Cd2GeP4 in Pnma, one cadmium and one germanium atom with their lattice sites swapped, charge: 0 by ML-r²SCAN => energy to exchange two nearby atoms 1.89 eV
TaZrB4 in Pmmm, (111) face by ML-r²SCAN => work function 4.12 eV
Sr4Mg2Ni5W2O20 in P-1 by ML-GW (G0W0@r²SCAN) => predicted band gap 1.27 eV
La3CoGa2Zn9 in P4/mmm by ML-r²SCAN => predicted band gap 0.00 eV
Sr16GeSi7O32 in P1 by ML-r²SCAN => mean electron effective mass 0.49 m_e
WCuBa2O6 in Fm-3m, barium vacancy diffusion, ion charge: 2, path: the easiest by ML-HSE06 on a learned potential's paths => migration barrier 3.75 eV
Y3ScO6 in R-3, (14-50) surface, from the bulk band edges by ML-r²SCAN => ionization energy 5.37 eV
RuB2/ZnSe (110) contact by ML-r²SCAN => interface energy 1.74 J/m²